Estimates, from a fitted model

# ML-estimated thermal conductivity [W/(m K)]; ML-estimated average atomic volume [Å³ per atom]; ML-estimated Debye temperature [K]; ML-estimated shear modulus [GPa]; ML-estimated highest optical mode frequency [cm⁻¹]
Cr2NaS8Y: 1.74 20.6 314 23.6 470
Tm0.96Te0.9S0.1: 7.9 27.4 187 28.0 221
K2Hg2PdBr8: 0.423 31.0 119 6.8 258
C2/m Nb2CuSe6: 2.92 21.4 214 22.1 295
PtS3: 19.8 19.19 254 29.0 421
As7Be3Ge3Y: 5.8 20.0 360 45.5 536
CdO4Se: 3.83 13.36 308 27.4 895
NaBiSeO: 0.92 20.6 213 23.4 453
Na9Te5Tl: 1.00 31.3 189 11.2 176
Mg0.73Zn0.27O: 9.1 9.50 760 108 564
Bi8Se7S5: 0.97 27.0 185 21.1 228
Cd0.96Be0.04Te: 2.80 32.8 161 14.7 272
Zr1.12Te0.147Ir0.833Sb0.9: 3.92 20.8 264 61 244
CeFe2P2: 5.1 15.36 406 73 380
Cmcm Mg3S6Sb2: 1.47 22.2 292 23.4 366
Ce0.9La0.1O1.975: 7.9 13.53 447 79 519
Er0.05La0.95Se: 18.1 27.4 225 30.6 193
Cu12Sb4Se13: 0.65 21.0 168 12.3 224
Pm-3m BaRbH3: 2.35 22.7 221 12.9 825
Co10Ge3Se16: 2.79 18.21 274 35.4 289
Na6Sr2Sb3: 1.89 30.8 244 17.6 179
CrIO: 5.8 20.4 240 23.3 593
Mn3Ge2Te6: 1.60 27.6 156 14.5 270
Cr2Zr0.2Ti0.8S4: 1.80 17.06 396 46.7 393
ZnSnP1.2As0.8: 3.29 23.5 320 37.0 342
TeAs2I10: 0.477 41.5 104 5.7 234
Cr10H6K2O19: 4.40 9.81 597 72 1498
Al3CCa2F11N2: 1.95 12.74 443 31.2 1375
Mg4S10Zr3: 1.94 20.8 349 32.1 388
Pnma CePS: 2.18 21.9 324 46.5 364
Bi2F3LuO5Se: 0.88 14.58 249 30.5 776
KMo2NdO8: 2.65 14.86 314 27.3 916